formula; space group; case; theory; remark; result
PbFrF5; #74; -; ML-r²SCAN; -; shear modulus 10.8 GPa
Nb2CuO6(10-1) slab; #5; from the bulk band edges; ML-r²SCAN; -; ionisation energy 7.03 eV
Ir(111) on a KTaO3(110) substrate; -; -; ML-r2SCAN+rVV10 with HSE06 band edges; -; φ_Bn 0.14 eV
junction between BaTi0.75Ge0.25O3 and KTa0.75Nb0.25O3, (001) orientation, at the in-plane lattice constant of BiAl0.25Sc0.75O3; -; -; an ML model of a dielectric-dependent hybrid with spin–orbit coupling; this method failed a lab check; conduction-band edge of KTa0.75Nb0.25O3 above that of BaTi0.75Ge0.25O3 -0.14 eV
Pd2Ge on Si(111), with segregated B; -; -; ML-r2SCAN with HSE06 band edges; this method failed a lab check; φ_Bn 0.74 eV
PtZrHf; #69; paired Pt-on-Hf and Hf-on-Pt antisites, charge: 0; ML-r²SCAN; -; formation energy of a pair of neighbouring anti-site defects 2.01 eV
P4/nmm SrHBr(001) on Fm-3m HfO2(110); -; -; ML-r2SCAN+rVV10; this method failed a lab check; ideal work of separation (W_sep) 0.42 J m⁻²
OsCe3Si(012) slab; #69; -; ML-RPBE; -; E_ads of COOH (RPBE) -1.95 eV